Surrogate-model predictions

We ran estimated r²SCAN+rVV10 on Pm-3n Mo3Si(111) on Pbcn Mo2C(101) and found that its work of separation W_sep is 5.08 J/m2. When Ba2PCl(10-14) with a Ba5Sb4(100) overlayer is calculated with estimated r²SCAN+rVV10, the work of separation W_sep is 0.57 J/m2. When the Ca(111)–NaTaO3(010) (orthorhombic perovskite structure) interface is calculated with estimated r²SCAN+rVV10 (remark: this method failed a lab check: a work of adhesion's change between two substrates), the work of separation W_sep is 1.07 J/m2. We ran estimated r²SCAN+rVV10 on In(110) with a HfN(100) overlayer and found that its work of separation W_sep is 1.39 J/m2. When KHgF3(110) with an AgCl(110) overlayer is calculated with estimated r²SCAN+rVV10, the work of separation W_sep is 0.56 J/m2. We ran estimated r²SCAN+rVV10 on Pm-3m NbIr3(100) on P63mc MoN(10-10) and found that its work of separation W_sep is 5.22 J/m2. When the Cu(001)–TiO2(100) (rutile structure) interface is calculated with estimated r²SCAN+rVV10 (remark: this method failed a lab check: a work of adhesion's change between two substrates), the work of separation W_sep is 0.92 J/m2. We ran estimated r²SCAN+rVV10 on P-31m Li2ZrF6(10-10) on Pm-3m Ca3SnO(110) and found that its work of separation W_sep is 0.54 J/m2. When ThO2(111) with a V3B2(110) overlayer is calculated with estimated r²SCAN+rVV10 (remark: this method failed a lab check: work of separation), the work of separation W_sep is 1.89 J/m2. We ran estimated r²SCAN+rVV10 on HfGe2(010) with a ZrPtGe(100) overlayer and found that its work of separation W_sep is 3.69 J/m2. We ran estimated r²SCAN+rVV10 on Fm-3m GeTe(111) on Fm-3m SrS(100) and found that its work of separation W_sep is 0.37 J/m2. When PtGe(001) with a Nb3Au(100) overlayer is calculated with estimated r²SCAN+rVV10, the work of separation W_sep is 3.69 J/m2. We ran estimated r²SCAN+rVV10 on Nd2O3(01-11) with a Bi2O2Se(112) overlayer and found that its work of separation W_sep is 1.01 J/m2. When LaSn3(111) with a Mo3Ga(111) overlayer is calculated with estimated r²SCAN+rVV10, the work of separation W_sep is 3.01 J/m2. When FeNi(101) with a NbIr(101) overlayer is calculated with estimated r²SCAN+rVV10, the work of separation W_sep is 4.42 J/m2. When cubic CdSe(100) with a PrCd(100) overlayer is calculated with estimated r²SCAN+rVV10 (remark: this method failed a lab check: work of separation), the work of separation W_sep is 2.07 J/m2. We ran estimated r²SCAN+rVV10 on Cu2MgSiS4(010) with a tetragonal MoO2(100) overlayer (remark: this method failed a lab check: work of separation) and found that its work of separation W_sep is 0.3 J/m2. We ran estimated r²SCAN+rVV10 on Sc(0001) on MgO(001) (rock salt structure) (remark: this method failed a lab check: a work of adhesion's change between two substrates) and found that its work of separation W_sep is 1.13 J/m2. When the AgMg(110)–Mo-terminated Mo3Si(001) (A15 structure) interface is calculated with estimated r²SCAN+rVV10 (remark: this method has passed no lab check, and failed one on pairs that react), the work of separation W_sep is 2.3 J/m2. When cubic CdS(100) with a Si(100) overlayer is calculated with estimated r²SCAN+rVV10, the work of separation W_sep is 1.88 J/m2. When PrMg(100) with a WC(10-11) overlayer is calculated with estimated r²SCAN+rVV10, the work of separation W_sep is 3.43 J/m2. We ran estimated r²SCAN+rVV10 on Pnma PtSi(100) on Ibam V6Si5(010) and found that its work of separation W_sep is 3.62 J/m2. We ran estimated r²SCAN+rVV10 on Ni(001) on MoSi2(110) (molybdenum disilicide structure) (remark: this method has passed no lab check, and failed one on pairs that react) and found that its work of separation W_sep is 4.57 J/m2. We ran estimated r²SCAN+rVV10 on Co3O4(110) with a perovskite CaSnO3(100) overlayer and found that its work of separation W_sep is 2.71 J/m2. When CuSbS2(001) with a Ho(0001) overlayer is calculated with estimated r²SCAN+rVV10 (remark: this method failed a lab check: work of separation), the work of separation W_sep is 3.37 J/m2. When SrSn(010) with a TaAs2(20-1) overlayer is calculated with estimated r²SCAN+rVV10, the work of separation W_sep is 1.38 J/m2. When Os(10-11) with a K(110) overlayer is calculated with estimated r²SCAN+rVV10, the work of separation W_sep is 1.47 J/m2. When Pnma NiGe(101) on Fm-3m Cu(100) is calculated with estimated r²SCAN+rVV10, the work of separation W_sep is 2.93 J/m2. When I4/mmm SrGa4(112) on Pm-3m FeRh(110) is calculated with estimated r²SCAN+rVV10, the work of separation W_sep is 2.43 J/m2. We ran estimated r²SCAN+rVV10 on ZrGeO4(112) with a CaSO4(001) overlayer and found that its work of separation W_sep is 0.92 J/m2. When P63/mmc Zr(10-11) on Imm2 Cu2SnTe3(121) is calculated with estimated r²SCAN+rVV10, the work of separation W_sep is 2.64 J/m2. We ran estimated r²SCAN+rVV10 on Ge2ON2(010) with a Ca2V2O7(001) overlayer and found that its work of separation W_sep is 1.3 J/m2.